Machine-learning estimates, not calculations

crystal, theory, remark, interfacial work of separation [J/m^2]
SiO2(001) [P41212] with a BAs(110) overlayer, ML-r2SCAN+rVV10, -, 1.48
Pd(100) with a ZrSiS(001) overlayer, ML-r2SCAN+rVV10, -, 2.11
Zr(10-10) with a Pt3Ge(211) overlayer, ML-r2SCAN+rVV10, -, 4.95
Cr3C(010) with a cubic La(110) overlayer, ML-r2SCAN+rVV10, -, 3.15
I4/mmm Mn2Au(001) on Pm-3m LaZn(100), ML-r2SCAN+rVV10, -, 2.7
MoSi2(110) with a ZrPtGe(001) overlayer, ML-r2SCAN+rVV10, -, 3.52
I4/mmm In(101) on C2/c SnNb2O6(100), ML-r2SCAN+rVV10, this method failed a lab check: work of separation, 0.55
TaN(10-11) [P-6m2] with a WC(10-10) overlayer, ML-r2SCAN+rVV10, -, 5.13